Compound & Space group & Functional & Result \\
\hline
Th3AgAu2 & P63/m & ML-r2SCAN & wavelength at the reflectance minimum 560 nm \\
triclinic LiHTeO3 & No. 2 & ML-r2SCAN & total infrared intensity 5064 km/mol \\